Q: What does ML-r2SCAN+rVV10 give for RuAl(110) on NiSi2(110) (fluorite structure) (remark: this method failed a lab check)?
A: The work of separation (WoS) is 3.84 J m⁻².

Q: What does ML-r2SCAN+rVV10 give for the Os(0001)/ZrO$_{2}$(001) (baddeleyite structure) interface (remark: this method failed a lab check)?
A: The work of separation (WoS) is 1.71 J m⁻².

Q: What does ML-r2SCAN+rVV10 give for the Pt$_{3}$Sn(111)/TaC(001) (rock salt structure) interface (remark: this method failed a lab check)?
A: The work of separation (WoS) is 2.55 J m⁻².

Q: What does ML-r2SCAN+rVV10 give for the CuPd(110)/YAlO$_{3}$(100) (orthorhombic perovskite structure) interface (remark: this method failed a lab check)?
A: The work of separation (WoS) is 1.39 J m⁻².